A fitted model's guesses for known or invented materials

an ML model of the study of adsorption in HSE06+D4 (starting from r²SCAN+rVV10's structures) run on tellurium(II) oxide (TeO) (P4₂/m), (211) surface plane finished: energy of adsorption of CO from the D4-corrected HSE06 hybrid functional = -0.40 eV
an ML model of the study of adsorption in HSE06 (starting from r²SCAN's structures) run on HfTa2Sn3 (P6/mmm), (11-20) surface finished: ΔE_H* (HSE06) = -1.07 eV
ML-r2SCAN run on V₂NiGa (001) (P4/mmm) finished: energy of adsorption of OOH (r²SCAN meta-GGA) = 2.16 eV
ML-BEEF-vdW, on RPBE's structures run on Cu₅Ge₃ (112̄2) (P6₃/mcm) finished: F adsorption energy (BEEF-vdW) = -0.35 eV
ML-RPBE run on Rb₆V₁₀PbSeO₃₁ (210) (P4̄2m) finished: energy of nitrogen adsorption with the revised Perdew–Burke–Ernzerhof (RPBE) functional = 1.97 eV
an ML model of the study of adsorption in HSE06 (starting from r²SCAN's structures) run on ZrSi48 (Pmm2), (120) surface finished: ΔE_Cl* (HSE06) = -1.60 eV
ML-r2SCAN run on SrLaNi₄P₄ (001) (P4/mmm) finished: E_ads(N) from r2SCAN = -0.30 eV
ML-RPBE run on Ga₂InC (101̄0) (P6₃/mmc) finished: energy of oxygen adsorption with the revised Perdew–Burke–Ernzerhof (RPBE) functional = 0.19 eV
an ML model of the study of adsorption in HSE06 (starting from r²SCAN+rVV10's structures) run on Sr₃GaN₃ (100) (P2₁/c) finished: ΔE_S* (HSE06) = -1.95 eV
ML-RPBE run on Ta₆TiInN₁₂ (201) (C2/m) finished: energy of nitrogen adsorption with the revised Perdew–Burke–Ernzerhof (RPBE) functional = 0.94 eV
ML-RPBE run on Sr₂Au₂Zn₃ (001) (C2/m) finished: energy of hydrogen adsorption with the revised Perdew–Burke–Ernzerhof (RPBE) functional = -0.07 eV
ML-RPBE run on FeCoGa (111) (Fmmm) finished: energy of nitrogen adsorption with the revised Perdew–Burke–Ernzerhof (RPBE) functional = -0.16 eV
an ML model of the study of adsorption in HSE06 (starting from r²SCAN's structures) run on ZrAgAl₂ (112) (P4/mmm) finished: ΔE_H* (HSE06) = -0.73 eV
ML-RPBE run on ZrHfSi (112̄1) (P6̄2m) finished: energy of hydrogen adsorption with the revised Perdew–Burke–Ernzerhof (RPBE) functional = -1.28 eV
ML-r2SCAN run on modderite (cobalt monoarsenide), (010) surface plane finished: energy of adsorption of NH₂ (r²SCAN meta-GGA) = -0.02 eV
ML-r2SCAN run on Ba2Sr (Immm), (010) surface finished: E_ads(F) from r2SCAN = -3.16 eV